Estimates for ideal, clean interfaces

P-3m1 SiTe2(0001) on P63/m Nb3S4(10-10) by ML-predicted r2SCAN+rVV10 => work of separation 1.5 J/m²
P4<sub>2</sub>/mnm RuO<sub>2</sub>(101)/P6<sub>3</sub>/mmc SrAgP(10-12) by ML-predicted r2SCAN+rVV10 (remark: this method failed a lab check: work of separation) => work of separation 1.7 J/m²
Fm-3m PbS(100)/Fm-3m Li<sub>2</sub>S(111) by ML-predicted r2SCAN+rVV10 => work of separation 0.3 J/m²
P4mm BaTiO<sub>3</sub>(100)/P4<sub>3</sub>2<sub>1</sub>2 Cu<sub>2</sub>S(101) by ML-predicted r2SCAN+rVV10 => work of separation 0.7 J/m²
P-3m1 TiTe<sub>2</sub>(0001)/P2<sub>1</sub>/m NbSe<sub>3</sub>(001) by ML-predicted r2SCAN+rVV10 => work of separation 0.3 J/m²
P-62m Pd2Si(10-10) on Im-3m Cr(111) by ML-predicted r2SCAN+rVV10 => work of separation 3.8 J/m²
Cmcm CaAg(111)/R-3m Ba<sub>2</sub>PCl(01-12) by ML-predicted r2SCAN+rVV10 (remark: this method failed a lab check: work of separation) => work of separation 0.6 J/m²
P4/mmm FePt(001)/P-31m SrSb<sub>2</sub>O<sub>6</sub>(10-12) by ML-predicted r2SCAN+rVV10 (remark: this method failed a lab check: work of separation) => work of separation 2.1 J/m²